Neural-network predictions (not calculations):

Calculations on Si3N4(10−10) (β-silicon nitride type) covered by Sn(100) with ML-r²SCAN+rVV10 (remark: this method failed a lab check) yield an ideal work of separation of 1.37 J m⁻².
With ML-r²SCAN+rVV10, we obtain for C40-structured TaSi2(11−21) covered by Ni(111) (remark: this method failed a lab check) an ideal work of separation of 4.44 J m⁻².
With ML-r²SCAN+rVV10, we obtain for CuAu(101) on RuB2(110) (ruthenium diboride structure) (remark: this method failed a lab check) an ideal work of separation of 2.91 J m⁻².
With ML-r²SCAN+rVV10, we obtain for wurtzite-structured BeO(10−10) covered by Os(0001) (remark: this method failed a lab check) an ideal work of separation of 0.86 J m⁻².
With ML-r²SCAN+rVV10, we obtain for Al(001) on NbN(110) (rock salt structure) (remark: this method failed a lab check) an ideal work of separation of 2.85 J m⁻².
With ML-r²SCAN+rVV10, we obtain for TiN(001) on SrF2(111) (fluorite structure) (remark: this method failed a lab check) an ideal work of separation of 0.53 J m⁻².
Calculations on Au(111) on SrO(110) (rock salt structure) with ML-r²SCAN+rVV10 (remark: this method failed a lab check) yield an ideal work of separation of 1.19 J m⁻².
With ML-r²SCAN+rVV10, we obtain for Cu(001) on BaSO4(001) (baryte structure) (remark: this method failed a lab check) an ideal work of separation of 0.48 J m⁻².
Calculations on rock salt-structured BaO(001) covered by TiN(001) with ML-r²SCAN+rVV10 (remark: this method failed a lab check) yield an ideal work of separation of 0.73 J m⁻².
With ML-r²SCAN+rVV10, we obtain for Cr(110) on Na2O(110) (antifluorite structure) (remark: this method failed a lab check) an ideal work of separation of 1.72 J m⁻².
With ML-r²SCAN+rVV10, we obtain for AgMg(110) on B-ended MoB2(0001) (rhombohedral MoB2 structure) (remark: this method failed a lab check) an ideal work of separation of 2.58 J m⁻².
Calculations on orthorhombic perovskite-structured YAlO3(001) covered by Sc(0001) with ML-r²SCAN+rVV10 (remark: this method failed a lab check) yield an ideal work of separation of 2.36 J m⁻².
With ML-r²SCAN+rVV10, we obtain for Co(0001) on MoO2(−101) (tugarinovite structure) (remark: this method failed a lab check) an ideal work of separation of 1.87 J m⁻².
Calculations on FeB-structured TiSi(210) covered by CuPd(110) with ML-r²SCAN+rVV10 (remark: this method failed a lab check) yield an ideal work of separation of 3.58 J m⁻².
With ML-r²SCAN+rVV10, we obtain for TiSi2(010) (C54 type) covered by TiAl(101) (remark: this method failed a lab check) an ideal work of separation of 3.40 J m⁻².
With ML-r²SCAN+rVV10, we obtain for rock salt-structured KCl(110) covered by Rh(111) (remark: this method failed a lab check) an ideal work of separation of 0.58 J m⁻².